Rough figures, taken from calculations and perturbed at random

We ran approximate r2SCAN on the Au interstitial, q = +1 in θ-Al2O3 and found that its long-range migration barrier (along [0 1 0]) is 0.17 eV.
We ran approximate r2SCAN on Co migration by the interstitial mechanism in AlAs [F-43m] (zinc-blende, charge +1, unpaired electrons: 2) and found that its long-range migration barrier (in all three dimensions) is 0.76 eV.
When the +1 state of Sb(Si) diffusing via V(Si) in 4H-SiC (unpaired electrons: 2) is calculated with approximate r2SCAN, the migration barrier (within the (0 0 1) plane) is 5.59 eV.
When Ru_i carrying total charge 0 in zinc-blende ZnS (unpaired electrons: 2) is calculated with approximate r2SCAN, the long-range migration barrier (in all three dimensions) is 0.79 eV.